Estimates, from a fitted model

# ML-estimated modulus of elasticity [GPa]; ML-estimated total thermal conductivity [W/(m K)]; ML-estimated highest phonon frequency [cm⁻¹]; ML-estimated Debye temperature [K]; ML-estimated shear modulus [GPa]
V8Hf2C9O | 381, 14.7, 801, 680, 161
Rh-Co compound Rh0.2Co0.8 | 224, 90, 262, 420, 84
Al0.8Co6.12Ni0.2W0.88 | 273, 18.4, 318, 460, 104
palladium bromide Pd0.94Br0.06 | 121, 39.0, 215, 260, 42.8
titanium gallium germanide Ti5Ga0.7Ge2.3 | 200, 6.7, 375, 450, 78
Ti0.55Ta0.396Cr0.044V0.01C | 493, 20.7, 726, 680, 208
HfC0.8924N0.0776 | 453, 31.5, 611, 550, 195
Fe5ZrTiTaMoHf | 209, 11.5, 319, 360, 79